Estimates, from a fitted model

Columns: ML-estimated band gap E_g [eV]; ML-estimated bulk modulus [GPa]
CeErO3 | 2.95 147
NaSbPbS1.63Se1.37 | 1.34 32.0
LiYS2 | 3.60 50.0
FeGa3Al12Sb16 | 1.11 56
Zn0.8Be0.2Te | 2.59 54
BO2 | 6.29 15.8
CuZnTe4P | 0.97 33.5
Zn0.87Hg0.13Se | 1.80 62
Eu3.9Sc0.1Br6O | 2.75 33.8
SmLa0.2B0.8Sb2O8 | 3.57 128
CoC2N2 | 3.38 45.8
Ni3Co2C14S6N18 | 3.49 22.5
In1.9Mg0.1O3 | 3.63 172
Pmna Te3HgBr | 1.38 22.5
Co2ZnLuAs5O13 | 2.96 60
Zn0.6Mg0.4WO4 | 3.96 158
P213 Ce4Ge3.28Si0.72N6.82O3.36Cl0.82 | 2.80 127
C2/m NbAl0.95Ga0.05O4 | 4.56 179
Mg2ErCl7 | 6.78 22.0
In3CsTe5 | 1.55 15.2
ZnVNaO4 | 3.05 61
Bi2Se2.16Te0.84 | 0.24 41.8
Al0.85Ga0.15As0.44Sb0.56 | 1.50 65
Re0.04Ti0.96O2 | 3.05 214
ErAgMo2O8 | 3.00 99
HgCdGeS4 | 2.48 41.8
NdIn3S5.64O0.36 | 1.38 72
Pnma Zn1.3Cd0.7H9Hf6N12Cl | 3.02 98
Pnma BiFe2InO6 | 1.80 161
Fd-3m Mg0.9603Mn0.0097Ga1.98O4 | 5.18 186
Cu3Nb2Gd2O11 | 2.32 121
Ga0.83In0.17As | 1.16 70